ML-r2SCAN+rVV10 gives amorphous La0.39Zr0.31Hf0.3O1.6N0.14 (remark: a learned potential made the glass) a material density of 6.91 g/cm^3.
ML-r2SCAN+rVV10 predicts that amorphous As26Sb57Te17 (remark: a learned potential made the glass) has a material density of 5.92 g/cm^3.
ML-r2SCAN+rVV10 gives amorphous ZnO-WO3-SiO2 (molar ratio 86:7:7) (remark: a learned potential made the glass) a material density of 5.56 g/cm^3.
ML-r2SCAN+rVV10 predicts that amorphous As35Ta24Ag41 (remark: a learned potential made the glass) has a material density of 9.93 g/cm^3.
ML-DFT (r2SCAN) predicts that amorphous B69Zr17Fe14 (remark: a learned potential made the glass) has a material density of 5.90 g/cm^3.
ML-r2SCAN+rVV10 predicts that amorphous Y10Te90 (remark: a learned potential made the glass) has a material density of 5.64 g/cm^3.
ML-r2SCAN+rVV10 predicts that amorphous Si77Ca13Ti10 oxide (remark: a learned potential made the glass) has a material density of 2.47 g/cm^3.
ML-r2SCAN+rVV10 predicts that amorphous Y2O3-SiO2 (molar ratio 83.5:16.5) (remark: a learned potential made the glass) has a material density of 4.95 g/cm^3.